Wherever a method is named below, the value is a machine-learned estimate of what it would give, not a calculation or measurement. Some random noise has been added.

Checked the ML-r2SCAN+rVV10 relaxed separation work (lower of the values for leaving the impurity on the film or on the substrate) for the Rh(111)-on-LiNbO3(11-20) (lithium niobate structure) interface carrying 4.9 atoms/nm² of C (remark: this method failed a lab check: a work of adhesion's change between two substrates) and got about 1.0 J/m2.
Entry for the NiAl(110)/HfN(001) (rock salt structure) stack with Mn impurities at 1.3e15 cm⁻² between the layers (remark: not checked against measurements): ML-r2SCAN relaxed work of adhesion = 3.30 J/m2.
With exchange and correlation described by ML-HSE06, the pair stabilization energy (energy saved by combining two neutral defects into a neutral complex) for the F_i defect immediately neighbouring the Ag-on-Sn substitution in SnO2 (P42/mnm) is 0.5 eV.
The segregation energy per atom (most stable interface position minus a position inside the semiconductor) obtained with ML-r2SCAN for B on a host lattice site in the interfacial region of MnSi/SiGe(001) (remark: an idealized interface) is -0.8 eV.
Next is the Zr_In substitutional defect and the Al interstitial on neighbouring sites in In2O3, where ML-HSE06 puts the association energy (energy released on pairing, with all species neutral) at -1.37 eV.
The ML-r2SCAN prediction for the bulk-to-interface transfer energy (dopant energy at the best interface site minus that in the semiconductor) of N occupying one Si site at the Mo3Si/Si(110) interface (remark: an idealized interface) is -2.99 eV.
For interstitial F attached to the Sn3V complex in Ge (Fd-3m), ML-HSE06 gives the capture energy (drop in energy on adding one neutral interstitial to the neutral cluster) as 1.4 eV.
The ML-r2SCAN+rVV10 prediction for the relaxed work of separation of rutile-type RuO2(110) covered first with S impurities at 1.0e15 cm⁻² and then with Ni(111) (remark: this method has passed no lab check, and failed one on pairs that react) is 1.0 J/m².
Here the dopant segregation energy (best interface site relative to the semiconductor interior, negative if the interface is preferred) for Be substituting for Ge located at the Ge(001)/Mg boundary (remark: an idealized interface) is given by ML-r2SCAN as -0.23 eV.
